Estimates for ideal, clean interfaces

According to ML-r²SCAN+rVV10, hexagonal Zr5Ge3(10-10) deposited on tetragonal HgCdTe2(100) [zincblende (110)] (remark: this method failed a lab check: work of separation) has a work of separation per unit area of 2.3 J/m^2.

At the ML-r²SCAN+rVV10 level, Im-3m Mo(110) on Pm-3m LaZn(100) shows a work of separation per unit area of 3.6 J/m^2.

At the ML-r²SCAN+rVV10 level, hexagonal LaGa2(0001) deposited on cubic GaP(110) (remark: this method failed a lab check: work of separation) shows a work of separation per unit area of 1.9 J/m^2.

According to ML-r²SCAN+rVV10, CsCl-type HoRh(110) deposited on hexagonal NiSb(10-10) has a work of separation per unit area of 2.2 J/m^2.